# Output of a DFT surrogate

With ML-r2SCAN, we obtain for amorphous Cu61B39 oxide (remark: a learned potential made the glass) a static dielectric constant of 9.1.
Calculations on amorphous Se50Sb22In17Ge11 oxide with ML-r2SCAN (remark: a learned potential made the glass) yield a static dielectric constant of 10.7.
With ML-r2SCAN, we obtain for amorphous In47Sn38Zr15 oxide (remark: a learned potential made the glass) a static dielectric constant of 16.6.
With ML-r2SCAN, we obtain for a-Sb3Se37Ta26Te34 (remark: a learned potential made the glass) a static dielectric constant of 20.6.
Calculations on a-Zr0.65La0.28Ca0.07OxNy (N/(N+O) = 0.49) with ML-r2SCAN (remark: a learned potential made the glass) yield a static dielectric constant of 27.1.
With ML-r2SCAN, we obtain for a-Si0.53Zr0.27Y0.15Pb0.05O1.875 (remark: a learned potential made the glass) a static dielectric constant of 10.2.
With ML-r2SCAN, we obtain for a-Nb0.6Bi0.25La0.15O2.1 (remark: a learned potential made the glass) a static dielectric constant of 25.8.
With ML-r2SCAN, we obtain for a-P33Sb15Se52 (remark: a learned potential made the glass) a static dielectric constant of 16.2.
With ML-r2SCAN, we obtain for amorphous Si48La44Mo8 oxide (remark: a learned potential made the glass) a static dielectric constant of 13.4.
Calculations on a-Si0.52Hf0.41Ta0.07O2.035 with ML-r2SCAN (remark: a learned potential made the glass) yield a static dielectric constant of 8.5.
Calculations on amorphous Si94Al6 oxynitride with 27% N with ML-r2SCAN (remark: a learned potential made the glass) yield a static dielectric constant of 5.15.
With ML-r2SCAN, we obtain for a-In0.69Mg0.31O1.345 (remark: a learned potential made the glass) a static dielectric constant of 14.4.